All values below are estimates from a machine-learned model of what the named method would give, not calculations or measurements. Some random noise has been added.

At the estimated r2SCAN level, the relaxed work of adhesion for Au(001) on Ga2O3(010) (β-gallia type) with 1/4 ML of B trapped beneath the film (remark: not checked against measurements) is about 1.1 J m⁻².
The predicted relaxed work of separation (cost per unit area of detaching the film, with the impurity on the more favourable face) for Cr(110) on N-ended antiperovskite-type Ti3AlN(001) with 12.9 atoms of Mg per square nanometre between them (remark: not checked against measurements), using estimated r2SCAN, is 2.1 J m⁻².
The work of adhesion (energy per area to part the interface into relaxed surfaces, leaving the impurity where the energy is lower) for a layer of Nb(110) on a substrate of anti-CdI2-type Ta2C(0001) with H at a coverage of 2/3 ML sandwiched between them (remark: not checked against measurements), according to estimated r2SCAN, is 3.8 J m⁻².
As for δ-MoN-type MoN(10-10) coated with Ta(110), with 7.8 atoms/nm² of H at the boundary (remark: this method has passed no lab check, and failed one on pairs that react), the work of adhesion (energy per area to part the interface into relaxed surfaces, leaving the impurity where the energy is lower) with estimated r²SCAN+rVV10 comes out at 3.0 J m⁻².
Note on an interface holding N at 0.25 monolayer coverage between Au(001) and rhenium diboride-type ReB2(10-10) (remark: not checked against measurements): relaxed film-substrate work of separation with estimated r2SCAN is about 2.0 J m⁻².
